rhombohedral Ga2Y2O3 (R3, No. 146), Ga and Y on each other's sites, charge: 0; ML-r2SCAN; energy to exchange two nearby atoms: 4.21 eV
tetragonal RhGe4 (I4/m, No. 87), Ge and Rh on each other's sites, charge: 0; ML-r2SCAN; energy to exchange two nearby atoms: 1.62 eV
monoclinic Sr6Ag3Au (P2_1/m, No. 11), Ag and Au on each other's sites, charge: 0; ML-r2SCAN; energy to exchange two nearby atoms: -0.03 eV
triclinic AlVO4 (P-1, No. 2), Al and V on each other's sites, charge: 0; ML-r2SCAN; energy to exchange two nearby atoms: 2.07 eV
hexagonal MgCo6Ge6 (P6/mmm, No. 191), Ge and Co on each other's sites, charge: 0; ML-r2SCAN; energy to exchange two nearby atoms: 2.14 eV
pyrochlore Lu2Sn2O7, Lu and Sn on each other's sites, charge: 0; ML-r2SCAN; energy to exchange two nearby atoms: 2.71 eV
monoclinic Y(GeO3)F (P2_1/m, No. 11), F and O on each other's sites, charge: 0; ML-r2SCAN; energy to exchange two nearby atoms: 1.67 eV
LaZn2Ga (Pnma), Ga and Zn on each other's sites, charge: 0; ML-r2SCAN; energy to exchange two nearby atoms: 0.18 eV
ScHf2Ge2 (P4/mbm), Ge and Sc on each other's sites, charge: 0; ML-r2SCAN; energy to exchange two nearby atoms: 4.01 eV
cubic BaZn3Co4O12 (Im-3, No. 204), Co and Zn on each other's sites, charge: 0; ML-r2SCAN+U; energy to exchange two nearby atoms: 0.62 eV
NiAl (Pm-3m), Al and Ni on each other's sites, charge: 0; ML-r2SCAN; energy to exchange two nearby atoms: 2.28 eV
tetragonal SrC4O4 (I4/mcm, No. 140), Sr and C on each other's sites, charge: 0; ML-r2SCAN; energy to exchange two nearby atoms: 5.85 eV